ML-r2SCAN+rVV10 gives P6/mmm YGa2(10-11) on P-3m1 MgO2H2(0001) (remark: this method failed a lab check) a separation work of 0.41 J m-2.

ML-HSE06 predicts that Ba(Sc) in BaSc2(SeO3)4 (space group No. 2) (remark: further charges may be stable) has a (0/+1) charge transition level above the VBM of 0.68 eV.

ML-r2SCAN+rVV10 predicts that a-SiC3.05N0.95 (ρ = 2.857 g/cm³) (remark: a learned potential made the glass) has an E-modulus of 309 GPa.

ML-r2SCAN+rVV10 predicts that AgIn2O2(OH)4 (space group No. 2) has an electron effective mass m* of 4.7 m_e.

ML-r2SCAN+rVV10 predicts that Sc3Ge2 (space group C2/c) has a ħω_p of 1.85 eV.

ML-r2SCAN+U predicts that CsMo2S3(VS4)2 (space group No. 14) has an electron effective mass m* of 8.4 m_e.

ML-r2SCAN+rVV10 predicts that a-Ge25.4Nb6.8O67.8 (remark: a learned potential made the glass) has a ΔE_form of -1.98 eV per atom.

ML-PBEsol predicts that the (213) surface of V4CoIr3 (space group I4/mmm) has an electron work function of 4.52 eV.

ML-r2SCAN+rVV10 gives tetragonal SnO2(110) on a rhombohedral PdCoO2(0001) substrate (remark: this method failed a lab check) a separation work of 2.66 J m-2.

ML-r2SCAN+U gives HgMn(SeO4)2 (space group No. 12) an electron effective mass m* of 0.45 m_e.

ML-r2SCAN predicts that a neutral S vacancy in Np(P2S6)2 (space group I41/a) (S-rich) has an E_f of 0.89 eV.

ML-r2SCAN+rVV10 with HSE06 band edges gives rhombohedral Bi2Se3(0001) on rhombohedral ScCl3(0001) a valence-band offset (Bi2Se3 minus ScCl3) of 3.09 eV.